# Estimates from a network trained on simulations for real and hypothetical materials (not first-principles results)

ML-r²SCAN+U+rVV10 run on OsZrO5 (C2/m), (001) surface finished: IP = 7.13 eV
an ML model of the study of adsorption in HSE06 (starting from r²SCAN's structures) run on CaNiHf₂O₆(0001) surface (R3̄) finished: energy of fluorine adsorption with the Heyd–Scuseria–Ernzerhof (HSE06) functional = 1.53 eV
ML-r²SCAN+rVV10 run on Al3In4 (R-3), (0001) surface finished: workfunction = 4.03 eV
ML-r2SCAN meta-GGA run on MgBe₂As₂ (P3̄m1), temperature: 300 finished: directionally averaged lattice thermal conductivity κl at 300 K for a monoisotopic composition (Peierls–Boltzmann equation, r2SCAN) = 12.2 W m-1 K-1
an ML model of a learned potential run on amorphous Al₂₁.₆Si₁₇O₅₁.₆N₉.₈ finished: mass density (ρ) = 2.71 g/cm^3
ML-r²SCAN+rVV10 run on Rb₂Sc₄Sn₃O₁₃ (P4/nmm) finished: valence-band hole effective mass = 3.11 m0
ML-r²SCAN+rVV10 run on Hg4Se3Te (P3121), (10-11) surface finished: surface energy = 0.35 J/m^2
ML-r²SCAN+U run on KBiO3 (P-31c) (remark: without LO-TO splitting) finished: top zone-centre optical mode = 572 cm⁻¹
ML-r²SCAN on a learned potential's paths run on Nb₄N₅ (I4/m), V_N migration, path: the easiest finished: activation barrier for hopping = 2.84 eV
ML-r2SCAN meta-GGA run on SrY₃Ru (P6₃/mmc) (remark: without LO-TO splitting) finished: top zone-centre optical mode = 189 cm⁻¹
ML-r2SCAN meta-GGA run on Ca₈Pt₂Cu (Cm) finished: resistivity ρ at 300 K = 34.4 uOhm cm
ML-r²SCAN+rVV10 run on LuSBr bilayer (remark: this method failed a lab check) finished: work of separation W_sep = 0.220 J/m^2
ML-r²SCAN+rVV10 and HSE06 run on Pb2Cu(OH)4Cl2 (P4mm) finished: εs = 13.7
ML-r²SCAN with HSE06's shift run on amorphous Si51Cu39Zr10 oxide (remark: a learned potential made the glass; this method failed a lab check) finished: estimated Tauc gap energy ET = 4.53 eV
ML-r2SCAN meta-GGA run on Mn7W2N9 (C2) finished: average linear thermal expansivity at T = 300 K = 5.7 ×10⁻⁶ K⁻¹
ML-r2SCAN meta-GGA run on Sr₆AlGa (I4/mmm) finished: shear modulus = 12.3 GPa
ML-r²SCAN+rVV10 run on GeZn₄Te₅ (I4̄m2), neutral Te vacancy, at the Te-rich extreme finished: defect formation enthalpy ΔHf = 2.76 eV
an ML model of a dielectric-dependent hybrid + spin-orbit coupling run on BaZrO3/Ba0.5Sr0.5TiO3 on BiLuO3(001) (remark: this method failed a lab check) finished: band offset CBM(Ba₀.₅Sr₀.₅TiO₃) − CBM(BaZrO₃) = -1.52 eV
ML-r2SCAN meta-GGA run on LaThAs₂ (R3̄m) finished: resistivity ρ at 300 K = 21.6 uOhm cm
ML-r²SCAN+rVV10 run on film of Li(110) on CaTiO₃(100) (orthorhombic perovskite structure) (remark: this method failed a lab check) finished: W_sep = 1.55 J/m^2
ML-HSE06 + spin-orbit coupling run on In₀.₆₂₅Al₀.₃₇₅As₀.₇₅Sb₀.₂₅/In₀.₅Al₀.₁₈₇₅Ga₀.₃₁₂₅As interface, (001) orientation, at the in-plane lattice constant of In₀.₇₅Al₀.₂₅As (remark: this method failed a lab check) finished: band offset CBM(In₀.₅Al₀.₁₈₇₅Ga₀.₃₁₂₅As) − CBM(In₀.₆₂₅Al₀.₃₇₅As₀.₇₅Sb₀.₂₅) = -0.24 eV
ML-HSE06 hybrid DFT run on NaBa4U3O12 (Im-3m) finished: estimated E_gap = 3.77 eV
ML-r2SCAN meta-GGA run on Ca₅Nb₄O₁₅(0001) surface (P3̄c1), from the bulk band edges finished: IP = 5.89 eV
ML-HSE06 hybrid DFT run on BaSrTaSiO₅ (Pmmm) finished: estimated E_gap = 0.00 eV
ML-r2SCAN meta-GGA run on MoP(001) surface (Pnma) finished: workfunction = 4.86 eV
ML-r2SCAN meta-GGA run on crystalline IrWC2 on amorphous Al2O3 with 7 O/nm² between them (remark: a learned potential made the glass; this method failed a lab check) finished: gate electrode EWF = 5.10 eV
ML-r²SCAN+rVV10 run on MgF₂(0001) surface (P3̄m1) finished: IP = 9.99 eV
ML-r²SCAN+rVV10 run on CsLi3In4Te8 (Pccm) finished: E_form = -0.77 eV/atom
an ML model of the study of adsorption in HSE06 (starting from r²SCAN's structures) run on Li₂Mg(SO₄)₂(011) surface (P2₁/c) finished: energy of hydrogen adsorption with the Heyd–Scuseria–Ernzerhof (HSE06) functional = 1.67 eV
ML-r²SCAN+rVV10 run on Y₂Ti₂O₇(100)/KNdTe₂(101̄4) (remark: this method failed a lab check) finished: W_sep = 0.85 J/m^2
an ML model of a calculation of effective masses (r²SCAN on HSE06's structure, without spin-orbit coupling) run on Be₆Ga₈InSi₆B₃P₂₄ (P1) finished: direction-averaged hole mass = 0.50 m0
ML-r²SCAN+U run on Fe2O2(OH)2·H2O (P21), (001) surface, from the bulk band edges finished: IP = 6.06 eV